A fitted model's guesses for known or invented materials

Crystal & Functional & Remark & Result \\
\hline
Ga0.6875Al0.3125As/Cd0.8125Hg0.1875S on a (001) GaAs substrate & ML-HSE06 with spin–orbit coupling & this method failed a lab check & valence band offset (Al0.3125Ga0.6875As relative to Hg0.1875Cd0.8125S) 1.01 eV \\
Ge/Si0.5Ge0.4375Sn0.0625 on a (001) GaAs substrate & ML-HSE06 with spin–orbit coupling & this method failed a lab check & valence band offset (Ge relative to Si0.5Ge0.4375Sn0.0625) 0.31 eV \\
Ga0.0625In0.9375As/AlSb0.75As0.25 on a (001) In0.3125Al0.6875As0.75P0.25 substrate & ML-HSE06 with spin–orbit coupling & this method failed a lab check & valence band offset (In0.9375Ga0.0625As relative to AlAs0.25Sb0.75) -0.17 eV \\
In0.75Ga0.25As/Al0.6875Ga0.3125Sb on InAs(001) & ML-HSE06 with spin–orbit coupling & this method failed a lab check & valence band offset (In0.75Ga0.25As relative to Al0.6875Ga0.3125Sb) -0.27 eV \\